- Ni2Ga2Ge (space group P-3m1), Ga and Ge on each other's sites, charge: 0: ML-DFT-r2SCAN energy required to interchange two atoms on nearby lattice sites 0.21 eV
- amorphous Ge15As2Se70Te13: ML-r²SCAN with HSE06's shift (remark: a learned potential made the glass; this method failed a lab check) estimated optical band gap (Tauc) 1.37 eV
- cubic MoCu₃Te₄ (space group P4̄3m, cubic), (211) surface plane: ML-DFT-r2SCAN work function Φ 4.70 eV
- Sr2Fe2O5 (space group Ima2): ML-r²SCAN+U, with HSE06's ε∞ static dielectric constant ε_0 18.1
- a-Al₀.₅₉Si₀.₃₇Ti₀.₀₄O₁.₃₇N₀.₂₂₃: an ML model of a learned potential density 2.75 g/cc
- rhombohedral Cu₂Bi₃Sb₃Te₁₄ (space group R3̄m, rhombohedral), (112̄0) surface plane: ML-DFT-r2SCAN surface energy γ 0.22 J/m2
- cubic Nb₈K₇O₂₄ (space group Pm3̄m, cubic): ML-DFT-PBEsol intrinsic resistivity at 300 K 51 uOhm cm
- TiN(001) on NbC(110) (rock salt structure): ML-r²SCAN+rVV10 (remark: this method failed a lab check) work of interfacial separation per unit area 2.70 J/m2
- amorphous Al53K24Zr14Si9 oxide: ML-r²SCAN+rVV10 (remark: a learned potential made the glass) formation energy relative to the pure elements -3.09 eV/atom
- a-Sb₃₀Te₅₈S₁₂: ML-r²SCAN+rVV10 (remark: a learned potential made the glass) formation energy relative to the pure elements -0.01 eV/atom
- LiScFe2Co3Sb9 (space group F-43m): ML-r²SCAN+rVV10 ΔE_f -0.13 eV/atom
- orthorhombic Sc₂S₃(001) on an orthorhombic AlInN₂(100) [wurtzite (11-20)] substrate: ML-r²SCAN+rVV10 with HSE06 band edges valence-band offset (film minus the substrate) 0.07 eV
- monoclinic sodium perchlorate (NaClO₄) (space group P2₁/c, monoclinic): ML-DFT-r2SCAN (remark: without LO-TO splitting) highest-frequency Γ mode without LO–TO splitting 1215 cm⁻¹
- orthorhombic NdNaTl₂HF₅ (space group Amm2, orthorhombic): ML-DFT-r2SCAN bulk modulus B_0 43.3 GPa
- rhombohedral Ga₄PtPd₃ (space group R3, rhombohedral): ML-DFT-r2SCAN intrinsic resistivity at 300 K 20.5 uOhm cm
- Cs12Hg11CdAu12Se36 (space group Cm): ML-HSEsol ΔE_f -0.56 eV/atom